Surrogate-model predictions

ML-predicted r2SCAN+rVV10 run on Ta2Si(112) on YOF(0001) (remark: this method failed a lab check: work of separation) finished: work of separation = 0.8 J m⁻²
ML-predicted r2SCAN+rVV10 run on Zr3Te(110) on NdGaO3(001) (remark: this method failed a lab check: work of separation) finished: work of separation = 3.09 J m⁻²